Formula	Symmetry	Case	Functional	Remark	Result
Sc2Ni3ZnSb3	Imm2	-	ML-r²SCAN+rVV10	-	shear modulus 61 GPa
RuMg2LiO4	Pmn2_1	-	ML-r2SCAN	-	mean electron mass 9.1 m_e
Ga3Y3Ca4Sr2O15	P4/mmm	temp. 300 K	ML-r2SCAN	-	isotopically pure lattice thermal conductivity 2.25 W/(m K)
MoBiY3O8	P-1	-	ML-r2SCAN	-	mean electron mass 4.0 m_e
ZrO2 with a Fe3Ir overlayer	-	-	ML-r2SCAN	a learned potential made the glass; this method failed a lab check	effective work function 4.44 eV
LiSbTe2	R-3	-	ML-r2SCAN	-	bulk modulus 22.2 GPa
Hf3Rh5/4H-SiC(0001) interface	-	-	ML-r²SCAN with HSE06 band edges	this method failed a lab check	electron barrier 1.40 eV
Ru3Ir2Ni12Co	C2/m	-	ML-r2SCAN	-	shear modulus 114 GPa
fcc Rh	-	Nb at infinite dilution	ML-r2SCAN	-	heat of solution from its element -2.01 eV
amorphous Si0.44Y0.33Sr0.23O1.605	-	-	ML-r²SCAN+rVV10	a learned potential made the glass	Young's modulus 79 GPa
MgTe2O5(010) (Pbcn) on top of ZnS(10-10) (P6_3mc) [4H polytype]	-	-	ML-r²SCAN+rVV10 with HSE06 band edges	-	valence offset (film less substrate) -0.18 eV
amorphous Al0.55Nb0.31Mg0.14O1.74	-	-	ML-r²SCAN with HSE06's shift	a learned potential made the glass; this method failed a lab check	predicted Tauc gap 4.48 eV
CoCrSr3F10	Pmmm	-	ML-r²SCAN+U	-	hole mass 27.6 m_e
ZrH2(112) (I4/mmm)/BaTiO3(010) (Amm2) stack	-	-	ML-r²SCAN+rVV10	this method failed a lab check	work of separation 1.67 J/m²
ZrAs2O7	Pnnm	-	ML-HSE06	-	electronic permittivity 2.79
Zr3Au on GaAs(001)	-	-	ML-r²SCAN with HSE06 band edges	this method failed a lab check	electron barrier 0.43 eV
PdNiHf2	C2/m	-	ML-PBEsol	-	shear modulus 43.9 GPa
Sr12Zn8Cu7AgAs16	P63	-	ML-r2SCAN	-	mean electron mass 0.34 m_e
KI(110) (Fm-3m) on top of InSb(111)A (F-43m)	-	-	ML-r²SCAN+rVV10 with HSE06 band edges	-	valence offset (film less substrate) -2.61 eV
V8Sc3Ga4HfO24	P4/m	(120) surface	ML-r2SCAN	-	surface energy 1.48 J/m2
MoLiRbO4	Imm2	-	ML-r²SCAN+rVV10	without LO-TO splitting	top optical phonon 926 cm-1
CuLa2Si3	Fmmm	neutral lanthanum vacancy, lanthanum-rich environment	ML-r2SCAN	-	defect formation energy 4.55 eV
AgPt on amorphous HfO2 with 4.5 O/nm² between them	-	-	ML-r2SCAN	a learned potential made the glass; this method failed a lab check	effective work function 5.83 eV
Fe2Sr3O6	I4/mmm	lanthanum-for-strontium substitution, at the allowed chemical potentials that minimize its formation energy	ML-r²SCAN with HSE06 band edges	further charges may be stable	formation energy with Fermi level in mid gap -0.76 eV